NaCO2 [P21/c] by ML-DFT-r2SCAN => width of the largest phonon bandgap 426 cm-1
Ag2BiAlS4 [Pmn2_1] by ML-DFT-r2SCAN => width of the largest phonon bandgap 52 cm-1
In6UO12 [R-3] by ML-DFT-r2SCAN => width of the largest phonon bandgap 30 cm-1
SnInAlTe4 [P4/nbm] by ML-r²SCAN+rVV10 => width of the largest phonon bandgap 92 cm-1
Np2Rh [Amm2] by ML-DFT-r2SCAN => width of the largest phonon bandgap 0 cm-1
KPSeS2 [Immm] by ML-r²SCAN+rVV10 => width of the largest phonon bandgap 111 cm-1
Cs2SBr6 [R-3] by ML-r²SCAN+rVV10 => width of the largest phonon bandgap 70 cm-1
Hg2GeSiAs4 [I-4] by ML-DFT-r2SCAN => width of the largest phonon bandgap 111 cm-1
Li4B3Ge3O12I [P2_1] by ML-DFT-r2SCAN => width of the largest phonon bandgap 109 cm-1
NiMgDy2O5 [P2_1/c] by ML-DFT-r2SCAN => width of the largest phonon bandgap 10 cm-1
Al2TeO6 [P42/mnm] by ML-r²SCAN+U => width of the largest phonon bandgap 14 cm-1
As2Se [P4/nmm] by ML-r²SCAN+rVV10 => width of the largest phonon bandgap 2 cm-1
Y2TeO6 [P-1] by ML-DFT-r2SCAN => width of the largest phonon bandgap 17 cm-1
CdBr2 [I4_1/acd] by ML-r²SCAN+rVV10 => width of the largest phonon bandgap 3 cm-1
IrS2 [P4_2/mnm] by ML-DFT-r2SCAN => width of the largest phonon bandgap 37 cm-1
HoCrO4 [I4122] by ML-r²SCAN+U => width of the largest phonon bandgap 261 cm-1
Cs2PdF4 [P4/mmm] by ML-DFT-r2SCAN => width of the largest phonon bandgap 169 cm-1
InNiBiN [Fm-3m] by ML-r²SCAN+rVV10 => width of the largest phonon bandgap 140 cm-1
BaFeAsF [P4/nmm] by ML-DFT-r2SCAN => width of the largest phonon bandgap 0 cm-1
GeAsS [Pnna] by ML-r²SCAN+rVV10 => width of the largest phonon bandgap 53 cm-1
Na2GeSe3 [Cmc21] by ML-r²SCAN+rVV10 => width of the largest phonon bandgap 29 cm-1
LiBa2(CN2)I3 [Fd-3m] by ML-DFT-r2SCAN => width of the largest phonon bandgap 858 cm-1
Li3Mg6Sn3BiS15 [P-1] by ML-DFT-r2SCAN => width of the largest phonon bandgap 5 cm-1
Ca4Ge3Si(BO3)8 [P-1] by ML-DFT-r2SCAN => width of the largest phonon bandgap 83 cm-1